Estimates, from a fitted model

Each compound, then its ML-estimated fundamental gap [eV]
LiRb2GaSb2 0.88
Ca3PBr3 3.17
La3LuO6 5.21
AgYO2 3.69
Cs2MgSn3Se7.84S0.16 1.94
Zn0.96Co0.04AgO2 (C2/m, No. 12) 1.39
LiDySiO4 7.07
Ga2SbN0.75P2.25 0.94
Na2Ga2GeTe6 1.30
Li0.5GePb1.75S3.4O0.6 2.23
La2W2O7 0.58
RbClO2F2 6.83
Yb1.7Mn0.3Ti2O7 3.32
SnTe0.23Se0.77 0.52
Cs3Sb1.8I0.2Cl9 2.78
Ca0.98Sr0.02Mg2InN3 2.29
Mg0.8Sn0.2O 3.85
CdSeO4 4.09
Sb1.9Si0.1Te3 0.36
Br3O6Pr3S 4.86
C32H22CuN8Te0.12O3.88S4 (P1) 2.05
V2AgI3O13 2.01
Zn2.88Sn0.12N2 1.48
Nd6.94Pr0.06VSe8O4 1.07
RbEuSiS4 (P212121, No. 19) 1.78
Cd3Si2 0.61
Zn2As0.92P0.08HO5 4.37
K2TiAg2Se4 1.83
FeGeO2 1.67
CaNd2Ti3O10 3.35
NdYAgSe4 1.48
Cu3B2TeO9 2.75